# Properties predicted by machine learning for known or invented materials (not calculations)

ML-r2SCAN with HSE06 band edges run on Ba₂GaNbO₆ (#225), Fe on the Nb site (Fe_{Nb}) (remark: further charges may be stable) finished: (0/-1) thermodynamic transition level above the valence band edge = 1.60 eV